Surrogate-model predictions

crystal	space group	system	method	result
4H-SiC	-	substitutional S on the C site immediately neighbouring As occupying one Si site	estimated HSE06	binding energy at E_F = the valence band's top -1.49 eV
monoclinic HfO2	P21/c	Zr_Hf-H_i complex	ML-estimated HSE06	neutral complex dissociation energy 0.21 eV
θ-Al2O3	-	Se occupying one O site with the V_O defect as its nearest neighbour	ML-estimated HSE06	pair binding energy (Se_O(0) + v_O(+2) → Se_O–v_O(+2)) 0.86 eV